Every entry in this file is a machine-learned estimate of what the listed functional would return, not a calculated or measured result. Some random noise has been added.

The estimated HSE06 number for the defect-pair binding energy (all species neutral, positive for attraction) of one Pd atom in place of a host Si atom and one vanadium atom in place of a host Si atom in adjacent positions in the SiGe (F-43m) lattice is about 1.2 eV.
For the incremental binding energy (separate cluster and interstitial minus the combined complex, all neutral) of the dopant-decorated vacancy Sn4V in Si (Fd-3m) with the Au_i defect attached, estimated HSE06 yields about 2.7 eV.
The estimated r2SCAN+rVV10 data give the interfacial work of separation for RuAl(110) bonded to orthorhombic perovskite-type SrHfO3(001) with 0.75 ML of Ti in between (remark: this method failed a lab check: a work of adhesion's change between two substrates) as 2.23 J/m2.
For a single Li interstitial at the plane of contact between amorphous La0.8Si0.2O1.6 and Si(001) (remark: an idealized interface; a learned potential made the glass), the energy of segregation (dopant at the optimal interface site minus dopant in the semiconductor) expected from estimated r2SCAN is -0.5 eV.
The estimated HSE06 data give the binding energy (neutral pair relative to its separate neutral parts, positive if bound) for the nearest-neighbour pair of substitutional Br on the Ge site and Na at a site normally held by Ge in SiGe as 3.14 eV.
Evaluating the dopant segregation energy (best interface site relative to the semiconductor interior, negative if the interface is preferred) for Ga occupying one Si site sitting between the LaGe film and the SiGe(110) surface (remark: an idealized interface) with estimated r2SCAN gives -0.65 eV.
Q: What is the estimated r2SCAN segregation energy (minimum dopant energy over interface sites minus its energy within the semiconductor) for Te occupying one Si site at the Si(111) face beneath a layer of CaGe2 (CaSi2 type) (remark: an idealized interface)? A: about -1.52 eV.
With estimated HSE06, the binding energy (drop in energy from two distant neutral defects to one neutral pair) for one Sr atom in place of a host C atom with a single Zr atom replacing C as its nearest neighbour in diamond is 2.13 eV.
Note on an interface holding an amount of B equivalent to 0.87 ML between Pd(111) and ZrO2(111) (baddeleyite structure) (remark: this method failed a lab check: a work of adhesion's change between two substrates): relaxed film-substrate work of separation with estimated r2SCAN+rVV10 is about 1.6 J/m2.
Next is an extra O atom between lattice sites at the interface of Si(001) with an overlayer of amorphous Ta0.9Nb0.1O2.5 (remark: an idealized interface; a learned potential made the glass), where estimated r2SCAN puts the bulk-to-interface transfer energy (dopant energy at the best interface site minus that in the semiconductor) at -1.1 eV.
At the estimated HSE06 level, the pair dissociation energy (energy needed to split the neutral pair into isolated neutral defects) for an extra Co atom between lattice sites and the Pt-on-Si substitution side by side in SiGe, ordered as zinc blende (the real alloy is random) is 1.5 eV.
In this work, the interfacial work of separation (both surfaces relaxed, impurity retained by the one that binds it more strongly) for Bi(0001)/Ta-ended 211 MAX-type Ta2AlC(0001) with Cr at 1.71 monolayer coverage between film and substrate (remark: not checked against measurements) at the estimated r2SCAN level is about 2.5 J/m2.
Estimated HSE06 predicts the defect-pair binding energy for substitutional Cu with Y on a host lattice site as its nearest neighbour in Ge (Fd-3m) (remark: all defects neutral) to be 1.6 eV.
